Surrogate-model predictions

Crystal; Functional; Remark; Work of separation [J/m²]
Pmmn RuB2 (110)/Fm-3m ScSb (100); ML-r2SCAN+rVV10; -; 1.94
P-62m Pd2Si (0001)/Fm-3m LaTe (100); ML-r2SCAN+rVV10; -; 1.84
R-3m Sb (0001)/P6_3/mmc Re (0001); ML-r2SCAN+rVV10; -; 1.82
Ibam Ti6Ge5 (110)/P6_3/mmc Mg (0001); ML-r2SCAN+rVV10; -; 2
Pm-3m YMg (110)/R-3m RbYS2 (10-11); ML-r2SCAN+rVV10; this method failed a lab check: work of separation; 0.65
Pbcn W2C (101)/Cmcm Pd3S (110); ML-r2SCAN+rVV10; -; 4.28
Immm Rb2PtS2 (001)/Cc Cu2GeS3 (010); ML-r2SCAN+rVV10; -; 0.44
P63/mcm Zr5Si3(0001) on Pm-3m TbZn(111); ML-r2SCAN+rVV10; -; 2.9
Fm-3m Fe3Si (110)/Pnma Sb2Se3 (101); ML-r2SCAN+rVV10; this method failed a lab check: work of separation; 2.03
R-3c Ti2O3 (01-12)/Cmcm ZrSi (001); ML-r2SCAN+rVV10; -; 2.25
I4/m Zr5Te4 (110)/Cmcm Ta3N5 (001); ML-r2SCAN+rVV10; this method failed a lab check: work of separation; 1.56
P6/mmm TaB2 (0001)/Fd-3m LaPt2 (111); ML-r2SCAN+rVV10; -; 3.74
Fm-3m Co (100)/Pnna GeAsSe (001); ML-r2SCAN+rVV10; this method failed a lab check: work of separation; 2.03
Pm-3m HfRu (110)/Cmcm Pd3Te2 (021); ML-r2SCAN+rVV10; -; 3.23
P6/mmm NdGa2 (10-11)/I4/mmm Pt2Si (101); ML-r2SCAN+rVV10; -; 2.78
I4/mmm TiAl3 (112)/I4_1/a CaWO4 (001); ML-r2SCAN+rVV10; this method failed a lab check: work of separation; 1.26
P4/mmm MnGa (001)/P4/nmm HfSiS (001); ML-r2SCAN+rVV10; -; 1.66
Pmmn Ag3Sn (100)/Im-3m W (100); ML-r2SCAN+rVV10; -; 3.34
C2/m TaTe2(20-1) on P-3m1 La2O2Se(0001); ML-r2SCAN+rVV10; this method failed a lab check: work of separation; 0.46
P6_3/mmc Ta3AlC2 (0001)/Pbam Ru5Si3 (110); ML-r2SCAN+rVV10; -; 5.42
I4/mcm Ta2Ni (211)/Pm-3m BaMoO3 (111); ML-r2SCAN+rVV10; -; 3.58
C2/m CuAl(11-2) on Im-3m W(110); ML-r2SCAN+rVV10; -; 4.25
Fm-3m PaAs (100)/P6_3/mmc Co (0001); ML-r2SCAN+rVV10; -; 3.79
Pnma MoGe2 (101)/Fm-3m Ag (100); ML-r2SCAN+rVV10; -; 2.16
Fm-3m CoSi2 (110)/Ia-3 Ho2O3 (110); ML-r2SCAN+rVV10; this method failed a lab check: work of separation; 1.7
P6_3/mcm Zr5Si3 (10-10)/Fm-3m Ir2P (110); ML-r2SCAN+rVV10; -; 4.55
P-62m TaN (11-20)/P6_3/mmc Pt2B (0001); ML-r2SCAN+rVV10; -; 2.15
Al (111) on a Ti-terminated 211 MAX-structured Ti2GaC (0001) substrate; ML-r2SCAN+rVV10; this method has passed no lab check, and failed one on pairs that react; 3.74
Cmcm BaPdS2(010) on P212121 KAs(010); ML-r2SCAN+rVV10; -; 0.42
I-42d ZnSnSb2 (110)/C2/m Ga4GeO8 (001); ML-r2SCAN+rVV10; -; 0.91
Pm-3m YPt3 (110)/I4/mmm Bi2O2Se (112); ML-r2SCAN+rVV10; this method failed a lab check: work of separation; 2.13
Fm-3m LaBi (100)/P-3m1 NiTe2 (0001); ML-r2SCAN+rVV10; -; 0.85